Estimates for ideal, clean interfaces

crystal & functional & remark & result \\
\hline
fcc Cu (111)/tetragonal SrHCl (001) interface & ML-r2SCAN+rVV10 & this method failed a lab check: work of separation & work per unit area to separate the interface into two free surfaces 0.41 J/m2 \\
Zr-terminated ZrB$_{2}$ (0001)/Pd (001) interface & ML-r2SCAN+rVV10 & this method has passed no lab check, and failed one on pairs that react & reversible work per unit area to separate the interface into two free surfaces 5.73 J/m2 \\
P4/nmm ZrSiS(001) on Fm-3m Co2FeSi(111) & ML-r2SCAN+rVV10 & - & work per unit area to separate the interface into two free surfaces 1.94 J/m2 \\
cubic LaPd$_{3}$ (110)/hexagonal WN (10$\bar{1}$0) interface & ML-r2SCAN+rVV10 & - & work per unit area to separate the interface into two free surfaces 2.21 J/m2 \\
orthorhombic FeSe$_{2}$ (010)/cubic PbTe (100) interface & ML-r2SCAN+rVV10 & - & work per unit area to separate the interface into two free surfaces 0.47 J/m2 \\
Pnma YCuS2(100) on Pmn21 Cu2MgSiS4(010) & ML-r2SCAN+rVV10 & - & work per unit area to separate the interface into two free surfaces 0.77 J/m2 \\
orthorhombic Cs$_{2}$Se$_{3}$ (110)/trigonal Li$_{2}$CeP$_{2}$ (0001) interface & ML-r2SCAN+rVV10 & - & work per unit area to separate the interface into two free surfaces 0.37 J/m2 \\
orthorhombic ZrTe$_{5}$ (010)/CrSi2-type TaGe$_{2}$ (10$\bar{1}$1) interface & ML-r2SCAN+rVV10 & - & work per unit area to separate the interface into two free surfaces 0.96 J/m2 \\
P63/mmc Zr(0001) on Fm-3m Co2MnSi(110) & ML-r2SCAN+rVV10 & - & work per unit area to separate the interface into two free surfaces 4.25 J/m2 \\
hexagonal Y$_{5}$Ge$_{3}$ (0001)/hexagonal AuSn (0001) interface & ML-r2SCAN+rVV10 & - & work per unit area to separate the interface into two free surfaces 3.18 J/m2 \\
monoclinic TaS$_{3}$ (10$\bar{2}$)/orthorhombic ScAlN$_{2}$ (010) [wurtzite (10-10)] interface & ML-r2SCAN+rVV10 & this method failed a lab check: work of separation & work per unit area to separate the interface into two free surfaces 1.3 J/m2 \\
orthorhombic RuSb$_{2}$ (010)/tetragonal Ca$_{2}$ZnN$_{2}$ (110) interface & ML-r2SCAN+rVV10 & - & work per unit area to separate the interface into two free surfaces 0.91 J/m2 \\
B-terminated MgB$_{2}$ (0001)/Ca (111) interface & ML-r2SCAN+rVV10 & this method has passed no lab check, and failed one on pairs that react & reversible work per unit area to separate the interface into two free surfaces 3.53 J/m2 \\
ZnF$_{2}$ (110)/V (110) interface & ML-r2SCAN+rVV10 & this method failed a lab check: a work of adhesion's change between two substrates & reversible work per unit area to separate the interface into two free surfaces 1.64 J/m2 \\
orthorhombic FeAl$_{3}$Si$_{2}$ (001)/cubic Xe (100) interface & ML-r2SCAN+rVV10 & this method failed a lab check: work of separation & work per unit area to separate the interface into two free surfaces 0.19 J/m2 \\
ilmenite-type CaSnO$_{3}$ (01$\bar{1}$2)/hexagonal AlN (0001)A interface & ML-r2SCAN+rVV10 & - & work per unit area to separate the interface into two free surfaces 2.4 J/m2 \\
B2 PrCd (110)/cubic ZnAl$_{2}$O$_{4}$ (110) interface & ML-r2SCAN+rVV10 & this method failed a lab check: work of separation & work per unit area to separate the interface into two free surfaces 1.94 J/m2 \\
SiO$_{2}$ (101) (I$\bar{4}$2d)/trigonal CaSb$_{2}$O$_{6}$ (11$\bar{2}$0) interface & ML-r2SCAN+rVV10 & - & work per unit area to separate the interface into two free surfaces 2.75 J/m2 \\
orthorhombic CaTi$_{2}$O$_{4}$ (021)/cubic TaN (100) interface & ML-r2SCAN+rVV10 & - & work per unit area to separate the interface into two free surfaces 2.88 J/m2 \\
trigonal Sc$_{2}$C (10$\bar{1}$0)/β-DyH$_{2}$ (111) interface & ML-r2SCAN+rVV10 & - & work per unit area to separate the interface into two free surfaces 1.56 J/m2 \\
CsCl-type TbMg (100)/B1 NaH (100) interface & ML-r2SCAN+rVV10 & this method failed a lab check: work of separation & work per unit area to separate the interface into two free surfaces 0.85 J/m2 \\
RuO$_{2}$ (110)/Os (0001) interface & ML-r2SCAN+rVV10 & this method has passed no lab check, and failed one on pairs that react & reversible work per unit area to separate the interface into two free surfaces 2.5 J/m2 \\
hexagonal Ti (10$\bar{1}$0)/tetragonal Mo$_{2}$B (101) interface & ML-r2SCAN+rVV10 & - & work per unit area to separate the interface into two free surfaces 5.24 J/m2 \\
CrB-type NiB (111)/GdFeO3-type SrRuO$_{3}$ (010) interface & ML-r2SCAN+rVV10 & - & work per unit area to separate the interface into two free surfaces 2.48 J/m2 \\
body-centered cubic Li (110)/hexagonal SrAg$_{5}$ (11$\bar{2}$1) interface & ML-r2SCAN+rVV10 & - & work per unit area to separate the interface into two free surfaces 1.47 J/m2 \\
La$_{2}$O$_{3}$ (0001)/Ca (001) interface & ML-r2SCAN+rVV10 & this method failed a lab check: a work of adhesion's change between two substrates & reversible work per unit area to separate the interface into two free surfaces 1.07 J/m2 \\
Ti$_{2}$N (110)/RuAl (110) interface & ML-r2SCAN+rVV10 & this method has passed no lab check, and failed one on pairs that react & reversible work per unit area to separate the interface into two free surfaces 3.63 J/m2 \\
face-centered cubic Au (100)/γ-Ni (110) interface & ML-r2SCAN+rVV10 & - & work per unit area to separate the interface into two free surfaces 3.29 J/m2 \\
ε-Cu$_{15}$Si$_{4}$ (100)/tetragonal RuIn$_{3}$ (001) interface & ML-r2SCAN+rVV10 & this method failed a lab check: work of separation & work per unit area to separate the interface into two free surfaces 2.31 J/m2 \\
Fd-3m NdMg2(100) on I4/mmm Sr2TiO4(001) & ML-r2SCAN+rVV10 & this method failed a lab check: work of separation & work per unit area to separate the interface into two free surfaces 1.45 J/m2 \\
TaSi$_{2}$ (0001)/Sr (001) interface & ML-r2SCAN+rVV10 & this method has passed no lab check, and failed one on pairs that react & reversible work per unit area to separate the interface into two free surfaces 1.87 J/m2 \\
P63mc BeO(10-10) on R-3m MgCN2(01-12) & ML-r2SCAN+rVV10 & - & work per unit area to separate the interface into two free surfaces 0.52 J/m2 \\